Estimates, from a fitted model

Columns: ML-estimated formation energy [eV/atom]; ML-estimated Debye temperature θ_D [kelvins]; ML-estimated volume per atom [Å³]
Pr3MnO8 | -2.9 376 13.73
Se3Au2 | 0.00 149 23.5
FeCo4I3 | -0.14 178 21.4
LuGa (space group Pm-3m) | -0.66 256 22.2
VSi | -0.52 651 13.20
KCuSe2 (space group I-42d) | -0.65 189 25.6
K2SrF4 | -3.5 322 18.68
Li2CaO2 | -2.6 720 10.67
EuGd2N3 | -1.7 388 15.68
Mo23N6 | -0.14 380 13.17
NaCl-type ScO | -3.2 669 11.15
KWO3 | -2.3 510 12.33
BF | -1.8 212 14.38
RbGaBr4 | -1.5 124 35.6
Pd2Al5 | -0.58 445 15.80
CuZn2 | -0.11 366 13.62
Mo1.7Pt0.3 | -0.06 387 15.46
MoI5 | -0.20 105 37.3
MnF5 | -2.0 269 12.90
Sm3ClO4 | -3.7 327 17.15
Cs2RbErCl6 | -2.5 161 35.4
Cu6ZrO8 | -1.3 385 12.14
RbAlH4 | -0.29 235 17.65
Sn3Ho2.88Y0.12O10.5 (space group C2/m) | -2.9 503 12.62